Surrogate-model predictions

fluorite CaF2(111) with a monoclinic Y2Si2O7(110) overlayer was studied in ML-estimated r2SCAN+rVV10, where its interfacial work of separation equals 1.25 J/m2.
Within ML-estimated r2SCAN+rVV10, cubic BaSe(100) with a B2 HoRh(110) overlayer (remark: this method failed a lab check: work of separation) is found to have an interfacial work of separation of 0.91 J/m2.
Within ML-estimated r2SCAN+rVV10, tetragonal CdSnP2(110) with a rhombohedral Ni3S2(10-11) overlayer (remark: this method failed a lab check: work of separation) is found to have an interfacial work of separation of 1.09 J/m2.
Within ML-estimated r2SCAN+rVV10, Fm-3m ZrN(100) on P63/mmc C(0001) is found to have an interfacial work of separation of 0.84 J/m2.
Fm-3m LaMg3(100) on P21/c La2Si2O7(011) was studied in ML-estimated r2SCAN+rVV10 (remark: this method failed a lab check: work of separation), where its interfacial work of separation equals 1.31 J/m2.
orthorhombic Ru2Si(010) with a bcc Li(110) overlayer was studied in ML-estimated r2SCAN+rVV10, where its interfacial work of separation equals 2.4 J/m2.
Within ML-estimated r2SCAN+rVV10, chalcopyrite CuBS2(101) with an orthorhombic PtSi(011) overlayer (remark: this method failed a lab check: work of separation) is found to have an interfacial work of separation of 1.67 J/m2.
P4/mbm Nb3B2(100) on Pm-3m TiRe(110) was studied in ML-estimated r2SCAN+rVV10, where its interfacial work of separation equals 5.16 J/m2.
Within ML-estimated r2SCAN+rVV10, cubic antiperovskite Ca3PN(110) with a hexagonal Ru(10-11) overlayer (remark: this method failed a lab check: work of separation) is found to have an interfacial work of separation of 1.41 J/m2.
Within ML-estimated r2SCAN+rVV10, orthorhombic Ba2ZnAs2(010) with a trigonal MgCl2(0001) overlayer is found to have an interfacial work of separation of 0.29 J/m2.
Within ML-estimated r2SCAN+rVV10, cubic SrCl2(110) with a CsCl-type PrCd(110) overlayer (remark: this method failed a lab check: work of separation) is found to have an interfacial work of separation of 0.59 J/m2.
CuZn(110) on a MnP-structured NiSi(111) substrate was studied in ML-estimated r2SCAN+rVV10 (remark: this method has passed no lab check, and failed one on pairs that react), where its interfacial work of separation equals 2.94 J/m2.
Within ML-estimated r2SCAN+rVV10, I4/mmm TiAl3(001) on Cmc21 Sr2Nb2O7(010) (remark: this method failed a lab check: work of separation) is found to have an interfacial work of separation of 1.6 J/m2.
Within ML-estimated r2SCAN+rVV10, Pm-3m TbMg(100) on P63mc GaN(10-10) (remark: this method failed a lab check: work of separation) is found to have an interfacial work of separation of 3.03 J/m2.
orthorhombic GeS(100) with a fcc Ag(100) overlayer was studied in ML-estimated r2SCAN+rVV10 (remark: this method failed a lab check: work of separation), where its interfacial work of separation equals 0.97 J/m2.
Within ML-estimated r2SCAN+rVV10, Pd(001) on an orthorhombic perovskite-structured CaSnO3(001) substrate (remark: this method failed a lab check: a work of adhesion's change between two substrates) is found to have an interfacial work of separation of 1.59 J/m2.